Compound & Space group & Case & Method & Remark & Result \\
\hline
MgB9N & R-3m, #166 & O replacing N & ML-HSE06 hybrid DFT & further charges may be stable & transition level above valence band (+1/0) 2.37 eV \\
Eu2CrSbO6 & P21/m, #11 & - & ML-r²SCAN+U & without LO-TO splitting & highest zone-center phonon frequency 705 cm⁻¹ \\
YScO3(100)/AlF3(10-14) stack & - & - & ML-r²SCAN+rVV10 with HSE06 band edges & - & valence offset (film less substrate) 3.63 eV \\
Sc12SnGe3 & Fm-3 & (321) surface & ML-r2SCAN meta-GGA & - & surface energy 1.28 J/m² \\
Ta(100)/Ag2BaSnS4(100) stack & - & - & ML-r²SCAN+rVV10 with HSE06 band edges & this method failed a lab check & electron barrier 0.93 eV \\
HfPd4Ga3 & P21/m & - & ML-r2SCAN meta-GGA & - & bulk modulus 155 GPa \\
Mn4H17P9O23 & P1 & - & ML-r²SCAN+U & - & bulk modulus 21.0 GPa \\
Mg3P2H6F6 & P1, #1 & - & ML-r2SCAN meta-GGA & - & static dielectric constant 4.93 \\